Neural-network predictions for real and hypothetical materials (not calculations):

Rh2PtPd [Pmmm] was studied in ML-DFT (r2SCAN), where its formation energy E_f calculated with spin–orbit coupling (SOC) equals 0.0 eV atom⁻¹. Within ML-DFT (r2SCAN), KPtF6 [P-1] is found to have a formation energy E_f calculated with spin–orbit coupling (SOC) of -2.0 eV atom⁻¹.